# Estimates from a network trained on simulations for possibly hypothetical materials

With ML-r2SCAN+rVV10, we obtain for the (110) facet of cubic Sc3CuO (Pm-3m) a workfunction of 2.88 eV. With ML-DFT (PBEsol), we obtain for the (11-22) facet of hexagonal Sn5Re3 (P63/mcm) a workfunction of 4.37 eV. Calculations on the (011) facet of orthorhombic Ta7B2 (Pmc21) with ML-r2SCAN meta-GGA yield a workfunction of 4.04 eV. With ML-r2SCAN meta-GGA, we obtain for the (021) surface of Sr2ZnGa3 (Cm) a workfunction of 2.64 eV. With ML-r2SCAN meta-GGA, we obtain for the (021) surface of NaHf3N4 (Cmmm) a workfunction of 1.98 eV. With ML-r2SCAN meta-GGA, we obtain for the (023) facet of orthorhombic PuTi2N4 (Cmcm) a workfunction of 4.61 eV. Calculations on the (110) facet of orthorhombic Mo2N (Pbcn) with ML-r2SCAN meta-GGA yield a workfunction of 4.09 eV. Calculations on the (001) facet of orthorhombic Ac3ScS2 (Immm) with ML-r2SCAN meta-GGA yield a workfunction of 2.30 eV. With ML-r2SCAN meta-GGA, we obtain for the (100) facet of tetragonal HfNdSb (P4/nmm) a workfunction of 3.42 eV. With ML-r2SCAN meta-GGA, we obtain for the (110) facet of cubic Ac2CdTl (Fm-3m) a workfunction of 3.13 eV. Calculations on the (02-21) facet of trigonal Al4Zn3In2N3 (P-3m1) with ML-r2SCAN meta-GGA yield a workfunction of 3.97 eV. Calculations on the (10-14) facet of trigonal Hf7Ti2Bi6 (P-3c1) with ML-r2SCAN meta-GGA yield a workfunction of 3.89 eV.